ML-r2SCAN predicts that Sr2GaIrO6 (P21/c) has a bulk modulus of 174 GPa.
ML-r2SCAN gives trigonal MnCr2VSe6 (P-31c) a bulk modulus of 67 GPa.
ML-r2SCAN predicts that monoclinic Mg2Hg2TeSe3 (C2) has a bulk modulus of 46.0 GPa.
ML-PBEsol predicts that rhombohedral Cu34Ga11Os6 (R3m) has a bulk modulus of 177 GPa.
ML-r2SCAN predicts that WCrCo2B2 (Pmn21) has a bulk modulus of 304 GPa.
ML-r²SCAN+D4 predicts that monoclinic Sc4Te4Se (C2/m) has a bulk modulus of 52 GPa.
ML-r2SCAN predicts that cubic Mo4Ni2N (Fd-3m) has a bulk modulus of 296 GPa.
ML-r2SCAN predicts that monoclinic ScHf11N16 (Pm) has a bulk modulus of 221 GPa.